Neural-network predictions for real and hypothetical materials (not simulated directly)

[ML-r2SCAN] hexagonal tantalum monoxide(10-11) (space group P-62m): tensile surface stress averaged over directions = 2.17 N/m